Values estimated by a neural network for real and hypothetical materials (not simulated directly)

NbGa6Ni27Ge9 in Immm by ML-PBEsol -> shear modulus 71 GPa
tetragonal NbPd3(112)/tetragonal TmOI(001) interface, fit 2 by ML-r2SCAN+rVV10 (remark: this method failed a lab check) -> work of separation 0.54 J/m²
glassy 77.2HfO2·16.9MgO·3.7Nb2O5·2.1P2O5 by ML-r2SCAN+rVV10 (remark: a learned potential made the glass) -> formation energy -3.53 eV/atom
Ba2YSbO6 in Fm-3m, La on Ba's site by ML-DD-RSH-CAM (remark: further charges may be stable) -> transition level above valence band (+1/0) 6.03 eV
PdRuB4 in C222_1, (001) surface plane by ML-r2SCAN -> surface energy 2.02 J/m²
AgCdSI in P3m1, (11-21) surface plane by ML-r2SCAN+rVV10 -> surface energy 0.36 J/m²
MgNb2Co3Bi3 in Cc by ML-r2SCAN -> static dielectric constant 36.4
Zr3Cu4Si2/SiGe(001) stack by ML-r2SCAN with HSE06 band edges (remark: this method failed a lab check) -> electron barrier 0.47 eV
LaZnSiSb in P1, (-111) surface plane by ML-r2SCAN+rVV10 -> surface energy 0.89 J/m²
SnGe2 in C2/c, (100) surface by ML-r2SCAN -> work function 4.56 eV
lithium antimony hexafluoride in R-3, Si_Sb by ML-DD-RSH-CAM (remark: further charges may be stable) -> transition level above valence band (+1/0) 4.03 eV
Zn0.9375Cd0.0625O–Ga0.9375In0.0625N heterointerface, pseudomorphic on GaN(0001) by ML-HSE06 + SOC (remark: this method failed a lab check) -> electron barrier from the first layer into the second 0.34 eV
SrHf0.75Zr0.25O3–PbTi0.75Hf0.25O3 heterointerface, pseudomorphic on Ba0.5Sr0.5ZrO3(001) by an ML model of a dielectric-dependent hybrid + SOC (remark: this method failed a lab check) -> electron barrier from the first layer into the second -2.36 eV
CaGa2TiO6 in Pna21 by ML-r2SCAN+rVV10 -> mean electron effective mass 3.7 electron masses
1L-PtS2 contacted by Mg(0001) by ML-r2SCAN+rVV10 -> unrelaxed work of separation 2.00 J/m²
Ca7TaIn15Si7O45 in R-3 by ML-r2SCAN -> bulk modulus 134 GPa